These calculated values have been blurred a little, so none is exact

| Formula | Case | Theory | Energy lowering upon pairing, Si_Hf(0) + H_i(-1) → Si_Hf–H_i(-1) [eV] |
|---|---|---|---|
| ferroelectric orthorhombic HfO2 | nearest-neighbor pair of a H_i interstitial and Si on the Hf site | approximate HSE06 | 1.69 |